# Neural-network predictions for known or invented materials

We ran an ML model of the study of adsorption in HSE06+D4 (starting from r2SCAN's structures) on the (10-11) surface of Sc3Mg2Tc in P-3m1 and found that its HSE06+D4 adsorption energy of nitrogen is -2.63 eV.

When LaPt/amorphous SiO₂ is calculated with ML-DFT-r2SCAN (remark: a learned potential made the glass), the unrelaxed Wad is 1.87 J m-2.